Estimates for ideal, clean interfaces

[surrogate r2SCAN+rVV10] P63/mmc Er(10-10) on I-42d CaGeN2(001) (remark: this method failed a lab check: work of separation): work of separation (WoS) = 3.2 J m⁻²